The (011) surface of Ca2FeSbS5 (Pnma) (from the bulk band edges) was studied in ML-r2SCAN+rVV10, where its E_vac − E_VBM equals 5.20 eV.